Estimated by a model fitted to DFT

B1 NdS(100) grown on tetragonal Zr2Si(001) by ML-r2SCAN+rVV10 -> ideal work of separation 1.9 J/m²
I41/a SrMoO4(001) on I-4 ZnGa2S4(100) by ML-r2SCAN+rVV10 -> ideal work of separation 0.3 J/m²
NbSi2(0001) (C40 type)–Al(111) interface by ML-r2SCAN+rVV10 (remark: this method has passed no lab check, and failed one on pairs that react) -> ideal work of separation 2.7 J/m²
cubic HfN(100) grown on hexagonal WC(10-10) by ML-r2SCAN+rVV10 -> ideal work of separation 3.6 J/m²
cubic Rb2S(110) grown on cubic Li2S(110) by ML-r2SCAN+rVV10 -> ideal work of separation 0.5 J/m²
tetragonal Sn(100) grown on orthorhombic YF3(010) by ML-r2SCAN+rVV10 (remark: this method failed a lab check: work of separation) -> ideal work of separation 0.3 J/m²
orthorhombic TiSi(001) grown on hexagonal Nb2GaC(0001) by ML-r2SCAN+rVV10 -> ideal work of separation 4 J/m²
trigonal La2O3(0001) grown on tetragonal RbAgO(110) by ML-r2SCAN+rVV10 -> ideal work of separation 0.4 J/m²
orthorhombic Si2CN4(100) grown on orthorhombic BaZnF4(010) by ML-r2SCAN+rVV10 -> ideal work of separation 0.9 J/m²
hexagonal Mg(10-10) grown on tetragonal K2PdCl4(100) by ML-r2SCAN+rVV10 (remark: this method failed a lab check: work of separation) -> ideal work of separation 0.7 J/m²
rhombohedral AlF3(01-12) grown on cubic CsPbF3(110) by ML-r2SCAN+rVV10 -> ideal work of separation 1.1 J/m²
R3c BiAlO3(11-20) on Fd-3m MgSc2S4(110) by ML-r2SCAN+rVV10 -> ideal work of separation 1.5 J/m²
D019 Ti3Al(10-10) grown on hexagonal LaCu2(0001) by ML-r2SCAN+rVV10 -> ideal work of separation 3.3 J/m²
Fm-3m Pb(110) on Cmc21 BaZnF4(010) by ML-r2SCAN+rVV10 (remark: this method failed a lab check: work of separation) -> ideal work of separation 0.3 J/m²
InTaO4(010) (wolframite type)–Li(110) interface by ML-r2SCAN+rVV10 (remark: this method failed a lab check: a work of adhesion's change between two substrates) -> ideal work of separation 2.5 J/m²
orthorhombic Mo2C(010) grown on orthorhombic SrSn(010) by ML-r2SCAN+rVV10 -> ideal work of separation 2.1 J/m²
Pnma ZrGe(110) on P31c Si3N4(10-10) by ML-r2SCAN+rVV10 (remark: this method failed a lab check: work of separation) -> ideal work of separation 2.9 J/m²
orthorhombic PdGe(011) grown on tetragonal Sn(110) by ML-r2SCAN+rVV10 -> ideal work of separation 1.5 J/m²
P21/c Co2Al9(001) on F-43m BeSe(110) by ML-r2SCAN+rVV10 (remark: this method failed a lab check: work of separation) -> ideal work of separation 0.8 J/m²
α-Ti3AlC2(0001) grown on L12 VRh3(100) by ML-r2SCAN+rVV10 -> ideal work of separation 5.3 J/m²
cubic ScPt3(110) grown on orthorhombic La2TiO5(001) by ML-r2SCAN+rVV10 (remark: this method failed a lab check: work of separation) -> ideal work of separation 2.1 J/m²
cubic Laves phase YRh2(110) grown on trigonal Ag2F(01-11) by ML-r2SCAN+rVV10 -> ideal work of separation 2.9 J/m²
tetragonal FePt(101) grown on L12 VRh3(100) by ML-r2SCAN+rVV10 -> ideal work of separation 4.8 J/m²
hexagonal TaS2(0001) grown on tetragonal CuGaSe2(101) by ML-r2SCAN+rVV10 (remark: this method failed a lab check: work of separation) -> ideal work of separation 0.4 J/m²
Pmmn Ag3Sn(001) on P4/nmm SnO(001) by ML-r2SCAN+rVV10 (remark: this method failed a lab check: work of separation) -> ideal work of separation 0.5 J/m²
anti-ThCr2Si2-type La2BiO2(101) grown on face-centered cubic Al(111) by ML-r2SCAN+rVV10 -> ideal work of separation 1.2 J/m²
tetragonal CoGa3(001) grown on pyrite-type PdAs2(100) by ML-r2SCAN+rVV10 -> ideal work of separation 2.4 J/m²
monoclinic CoGe(001) grown on oP10-CrB4(100) by ML-r2SCAN+rVV10 -> ideal work of separation 4.8 J/m²
cubic V3Sn(110) grown on cubic Mo3Si(110) by ML-r2SCAN+rVV10 -> ideal work of separation 6.8 J/m²
m-LaVO4(001) grown on MoSi2-type OsAl2(001) by ML-r2SCAN+rVV10 -> ideal work of separation 2.3 J/m²
hexagonal Sm(0001) grown on monoclinic Nb6C5(11-1) by ML-r2SCAN+rVV10 -> ideal work of separation 3.3 J/m²
Pnma NaMgF3(001) on Pnma GdGaO3(100) by ML-r2SCAN+rVV10 -> ideal work of separation 2.3 J/m²